Surrogate-model predictions (not simulated directly):

1. hexagonal Cr2AlC(0001) on orthorhombic Ca2Ge(001): ML-r2SCAN+rVV10 with HSE06 band edges (remark: this method failed a lab check) electron barrier height 0.5 eV
2. P6/mmm ZrB2(0001) on Cmc21 Cs2S3(110): ML-r2SCAN+rVV10 with HSE06 band edges (remark: this method failed a lab check) electron barrier height 2.1 eV
3. trigonal Ag2F(01-11) on tetragonal BaZrN2(001): ML-r2SCAN+rVV10 with HSE06 band edges (remark: this method failed a lab check) electron barrier height 1.4 eV
4. rhombohedral Zr3O(10-11) on hexagonal Mg3BN3(10-10): ML-r2SCAN+rVV10 with HSE06 band edges (remark: this method failed a lab check) electron barrier height 0.3 eV